Properties predicted by machine learning for known or invented materials (not simulated directly)

When Ba2Cu2ThSe5 [C2/m] is calculated with ML-r2SCAN+rVV10, the predicted least direct gap slope with log volume is 1.85 eV.

When Ag3ScGeO5 [Cm, monoclinic] is calculated with ML-DFT-r2SCAN, the predicted least direct gap slope with log volume is -1.53 eV.

We ran ML-r2SCAN+rVV10 on C4Cl12Cu2F4N2O4 [C2/c, monoclinic] and found that its predicted least direct gap slope with log volume is 0.39 eV.

We ran ML-r2SCAN+rVV10 on Th3Bi4 [I-43d, cubic] and found that its predicted least direct gap slope with log volume is 0.89 eV.

When FeAlO2(OH)2 [Pmn21] is calculated with ML-r2SCAN+rVV10, the predicted least direct gap slope with log volume is 0.90 eV.

When Rb3OF [Pnma] is calculated with ML-r2SCAN+rVV10, the predicted least direct gap slope with log volume is -3.74 eV.

When RbF [I4/mmm] is calculated with ML-r2SCAN+rVV10, the predicted least direct gap slope with log volume is -5.17 eV.

When Cr2Sn2S6 [R-3, rhombohedral] is calculated with ML-r2SCAN+rVV10, the predicted least direct gap slope with log volume is 1.76 eV.